| compound | space group | system | theory | ΔE$_{f}$ [eV] |
|---|---|---|---|---|
| Nb$_{2}$PtS$_{5}$ | Cmcm | neutral V$_{Pt}$ defect, at the Pt-rich extreme | ML-r2SCAN+rVV10 | 1.26 |